# Surrogate-model predictions for materials that may not exist

With ML-r2SCAN meta-GGA, we obtain for HoN in P6₃/mmc a mh* of 0.6 m₀. With ML-r2SCAN meta-GGA, we obtain for PdCoO2 on GaP(110) a specific interface energy γi of -1.6 J m-2. With ML-r2SCAN meta-GGA, we obtain for the (001) surface of Li3TaO4 in Pmn21 (from the bulk band edges) an ionisation energy of 6.9 eV. With ML-r²SCAN+rVV10, we obtain for Fm3̄m SrO(100) on top of Fm3̄m AgBr(100) (remark: this method failed a lab check) an interfacial work of separation of 0.7 J m-2. Calculations on the amorphous SiO₂/HfO₂ interface modified by an oxide layer of 75 at.% Ce and 25 at.% In on a cation basis with ML-r2SCAN meta-GGA (remark: a learned potential made the glass; this method failed a lab check; the HfO2 is largely crystalline) yield a ΔVth of -0.42 V. With ML-r2SCAN meta-GGA, we obtain for LaInS in P4/nmm an electrical resistivity at 300 K of 60 μΩ cm. With ML-r²SCAN+rVV10, we obtain for BaSn2O3 in P-3c1 a direction-averaged phonon thermal conductivity of the isotopically pure crystal at 300 K from the Boltzmann transport equation with r2SCAN of 3.0 W/m·K. Calculations on Be11Al2Sn11P24 in P1 with ML-GW (G0W0@r²SCAN) yield an estimated VBM–CBM gap of 1.8 eV.